{"formula": "P63/mmc Ru(10-10) on P21/c Mg3P2O8(011)", "xc": "ML-r2SCAN+rVV10 with HSE06 band edges", "remark": "this method failed a lab check", "electron Schottky barrier [eV]": 2.92}
{"formula": "hexagonal WC(10-10)/cubic ZnAl2O4(100) contact", "xc": "ML-r2SCAN+rVV10 with HSE06 band edges", "remark": "this method failed a lab check", "electron Schottky barrier [eV]": 2.20}
{"formula": "cubic Pd(111)/orthorhombic Ca2Ga2O5(010) contact", "xc": "ML-r2SCAN+rVV10 with HSE06 band edges", "remark": "this method failed a lab check", "electron Schottky barrier [eV]": 1.67}
{"formula": "cubic NbN(100)/Zn3Ge2O7(100) [Cmcm] contact", "xc": "ML-r2SCAN+rVV10 with HSE06 band edges", "remark": "this method failed a lab check", "electron Schottky barrier [eV]": 0.01}
{"formula": "rhombohedral Y2C(0001)/rhombohedral InF3(0001) contact", "xc": "ML-r2SCAN+rVV10 with HSE06 band edges", "remark": "this method failed a lab check", "electron Schottky barrier [eV]": -0.04}
{"formula": "hexagonal Ti2AlN(0001)/cubic ZnTe(110) contact", "xc": "ML-r2SCAN+rVV10 with HSE06 band edges", "remark": "this method failed a lab check", "electron Schottky barrier [eV]": 0.54}
{"formula": "cubic TmTl(100)/hexagonal GaN(10-10) contact", "xc": "ML-r2SCAN+rVV10 with HSE06 band edges", "remark": "this method failed a lab check; 4f levels left out", "electron Schottky barrier [eV]": 0.91}
{"formula": "orthorhombic TiSi(110)/tetragonal Ba2OTe(001) contact", "xc": "ML-r2SCAN+rVV10 with HSE06 band edges", "remark": "this method failed a lab check", "electron Schottky barrier [eV]": 0.65}
{"formula": "orthorhombic ScGe(010)/tetragonal CuAlTe2(001) contact", "xc": "ML-r2SCAN+rVV10 with HSE06 band edges", "remark": "this method failed a lab check", "electron Schottky barrier [eV]": 1.48}
{"formula": "cubic La(111)/cubic IrAs3(100) contact", "xc": "ML-r2SCAN+rVV10 with HSE06 band edges", "remark": "this method failed a lab check", "electron Schottky barrier [eV]": 0.99}
{"formula": "hexagonal Hf(0001)/SiO2(001) [P43212] contact", "xc": "ML-r2SCAN+rVV10 with HSE06 band edges", "remark": "this method failed a lab check", "electron Schottky barrier [eV]": 2.71}
{"formula": "P-3m1 HfTe2(0001) on P63/mmc MoTe2(0001)", "xc": "ML-r2SCAN+rVV10 with HSE06 band edges", "remark": "this method failed a lab check", "electron Schottky barrier [eV]": 0.76}
{"formula": "hexagonal TaGe2(10-10)/cubic Bi4Si3O12(110) contact", "xc": "ML-r2SCAN+rVV10 with HSE06 band edges", "remark": "this method failed a lab check", "electron Schottky barrier [eV]": 1.95}
{"formula": "hexagonal Ru(10-11)/cubic Li2S(111) contact", "xc": "ML-r2SCAN+rVV10 with HSE06 band edges", "remark": "this method failed a lab check", "electron Schottky barrier [eV]": 1.16}
{"formula": "P63/mcm Ti5Si3(10-10) on I41/amd HfSiO4(100)", "xc": "ML-r2SCAN+rVV10 with HSE06 band edges", "remark": "this method failed a lab check", "electron Schottky barrier [eV]": 1.95}
{"formula": "Fm-3m LaSb(100) on Pnma PbCl2(001), fit 3", "xc": "ML-r2SCAN+rVV10 with HSE06 band edges", "remark": "this method failed a lab check", "electron Schottky barrier [eV]": 0.84}